## Pt alloyed with Br (T = 650 K)
ML-r2SCAN meta-GGA results
free energy of segregation to grain boundaries: -1.0 eV

## In0.625Ga0.375P/Ge0.90625Sn0.09375 on GaAs(001)
ML-HSE06 + SOC results
remark: this method failed a lab check
electron barrier from the first layer into the second: -0.2 eV

## orthorhombic Ag2 Pb1 S2 (Pnma, orthorhombic), (0 1 2) facet
ML-r2SCAN+rVV10 results
surface energy: 0.5 J/m2

## orthorhombic In1 Sn1 (Cmmm, orthorhombic), (1 1 1) facet
ML-r2SCAN meta-GGA results
surface energy: 0.4 J/m2